Crystal; Symmetry; Case; Method; Result
SnSi2Te6; C2/c, No. 15; temperature: 300; ML-r2SCAN+rVV10; mean lattice thermal conductivity with one isotope of each element at 300 K by the Boltzmann equation in r2SCAN 0.77 W/(m K)
BaCa2Mn2Ge4O14; C2/m, No. 12; 300 K; ML-r2SCAN+U; isotopically pure lattice thermal conductivity 3.4 W/(m K)
Sr23MgHf4O32; Amm2, No. 38; 300 K; ML-r2SCAN meta-GGA; isotopically pure lattice thermal conductivity 3.6 W/(m K)
Cs4ZnInAl2Te2; C2/m, No. 12; -; ML-r2SCAN meta-GGA; mean lattice thermal conductivity with one isotope of each element at 300 K by the Boltzmann equation in r2SCAN 0.43 W/(m K)
Li4ThTe4; P-3m1, No. 164; 300 K; ML-r2SCAN meta-GGA; isotopically pure lattice thermal conductivity 2.94 W/(m K)
LaMnAsO6; P312, No. 149; 300 K; ML-r2SCAN meta-GGA; isotopically pure lattice thermal conductivity 9.8 W/(m K)
Ti2Ni2YSb; I-42d, No. 122; 300 K; ML-r2SCAN meta-GGA; isotopically pure lattice thermal conductivity 6.0 W/(m K)
SrCa3Mg2Zn6O12; P2, No. 3; 300 K; ML-r2SCAN meta-GGA; isotopically pure lattice thermal conductivity 4.2 W/(m K)
MoO(PO4); Cc, No. 9; 300 K; ML-r2SCAN+U; isotopically pure lattice thermal conductivity 5.4 W/(m K)
Na2SnS3; Cmc21; -; ML-r2SCAN meta-GGA; mean lattice thermal conductivity with one isotope of each element at 300 K by the Boltzmann equation in r2SCAN 1.44 W/(m K)
TmMgAgSb2; P3m1; temperature: 300; ML-r2SCAN+rVV10; mean lattice thermal conductivity with one isotope of each element at 300 K by the Boltzmann equation in r2SCAN 1.30 W/(m K)
ThTaN3; R-3c, No. 167; 300 K; ML-r2SCAN meta-GGA; isotopically pure lattice thermal conductivity 4.5 W/(m K)
Ta2Rh3AlSb; R3m, No. 160; temperature: 300; ML-r2SCAN meta-GGA; mean lattice thermal conductivity with one isotope of each element at 300 K by the Boltzmann equation in r2SCAN 9.6 W/(m K)
Co2Ni4BiTe2O18; P21, No. 4; 300 K; ML-r2SCAN meta-GGA; isotopically pure lattice thermal conductivity 7.2 W/(m K)
Sr2MgSbAs; Cmc21, No. 36; 300 K; ML-r2SCAN+rVV10; isotopically pure lattice thermal conductivity 2.55 W/(m K)
Rb2TiTeSe2; Cmcm; -; ML-r2SCAN+rVV10; mean lattice thermal conductivity with one isotope of each element at 300 K by the Boltzmann equation in r2SCAN 0.78 W/(m K)
Ag9Cd3SnSb3S13; R3c, No. 161; -; ML-r2SCAN meta-GGA; mean lattice thermal conductivity with one isotope of each element at 300 K by the Boltzmann equation in r2SCAN 0.36 W/(m K)
Na3FeO3; Cc; at 300 K; ML-r2SCAN+U; isotopically pure lattice thermal conductivity 2.53 W/(m K)
LiLuTeS; P3m1; -; ML-r2SCAN meta-GGA; mean lattice thermal conductivity with one isotope of each element at 300 K by the Boltzmann equation in r2SCAN 7.6 W/(m K)
CsGaS2; C2/c, No. 15; temperature: 300; ML-r2SCAN+rVV10; mean lattice thermal conductivity with one isotope of each element at 300 K by the Boltzmann equation in r2SCAN 1.54 W/(m K)
CuIn3P2S2; P-4m2, No. 115; temperature: 300; ML-r2SCAN+rVV10; mean lattice thermal conductivity with one isotope of each element at 300 K by the Boltzmann equation in r2SCAN 8.7 W/(m K)
CaZnSi2N4; I-4; at 300 K; ML-r2SCAN meta-GGA; isotopically pure lattice thermal conductivity 9.7 W/(m K)
La3AgIn2Se8; Pmc21, No. 26; -; ML-r2SCAN meta-GGA; mean lattice thermal conductivity with one isotope of each element at 300 K by the Boltzmann equation in r2SCAN 0.63 W/(m K)
CaAs4O9; Cmc21; temperature: 300; ML-r2SCAN meta-GGA; mean lattice thermal conductivity with one isotope of each element at 300 K by the Boltzmann equation in r2SCAN 1.96 W/(m K)
Sr5Fe4BiSe2; P-1, No. 2; -; ML-r2SCAN meta-GGA; mean lattice thermal conductivity with one isotope of each element at 300 K by the Boltzmann equation in r2SCAN 1.38 W/(m K)
RbIrCdH6; P312, No. 149; 300 K; ML-r2SCAN meta-GGA; isotopically pure lattice thermal conductivity 2.92 W/(m K)
Ba5Ga10Te12S8; Pbcn, No. 60; temperature: 300; ML-r2SCAN+rVV10; mean lattice thermal conductivity with one isotope of each element at 300 K by the Boltzmann equation in r2SCAN 0.68 W/(m K)
Sn2SeS; Pmc21, No. 26; temperature: 300; ML-r2SCAN meta-GGA; mean lattice thermal conductivity with one isotope of each element at 300 K by the Boltzmann equation in r2SCAN 1.73 W/(m K)
GdLuAs2S4O4; Cm; at 300 K; ML-r2SCAN meta-GGA; isotopically pure lattice thermal conductivity 2.00 W/(m K)
K2Pd3PtSe6; R-3m, No. 166; -; ML-r2SCAN+rVV10; mean lattice thermal conductivity with one isotope of each element at 300 K by the Boltzmann equation in r2SCAN 2.28 W/(m K)
Ba3ScTa3Bi2O15; Cmc21, No. 36; -; ML-r2SCAN meta-GGA; mean lattice thermal conductivity with one isotope of each element at 300 K by the Boltzmann equation in r2SCAN 1.42 W/(m K)
ZnIrClO2F3; Cc, No. 9; 300 K; ML-r2SCAN meta-GGA; isotopically pure lattice thermal conductivity 2.06 W/(m K)